Cr2Ir (I4/mmm), (001) surface; ML-r2SCAN; work function: 4.20 eV
Pnma GeSe(100) on Cmc21 Bi2SiO5(100); ML-r²SCAN+rVV10 with HSE06 band edges; valence offset (film less substrate): 2.77 eV
In0.25Ga0.75As0.25Sb0.75/Zn0.6875Cd0.3125Se0.25Te0.75 on GaSb(001); ML-HSE06 + SOC (remark: this method failed a lab check); electron barrier from the first layer into the second: 0.49 eV
amorphous SiO2/HfO2 with an oxide layer of Bi; ML-r2SCAN (remark: a learned potential made the glass; this method failed a lab check; the HfO2 is largely crystalline); threshold shift: -0.719 V
SrCaCuBi₂Rh (Cmm2); ML-r²SCAN+rVV10; formation energy: -0.61 eV/atom
PbO2 (P42/mnm), O migration by the vacancy mechanism, path: the easiest; ML-r²SCAN on a learned potential's paths; migration barrier: 0.85 eV
CaZrO₃/CaZr₀.₅Ge₀.₅O₃, (001) orientation, at the in-plane lattice constant of NaNbO₃; an ML model of a dielectric-dependent hybrid + SOC (remark: this method failed a lab check); hole barrier from the first layer into the second: 0.16 eV
Ta₃Mn₂NbC₆ (P4̄2c), (001) face; ML-r2SCAN; adsorption energy of H by r2SCAN: -0.09 eV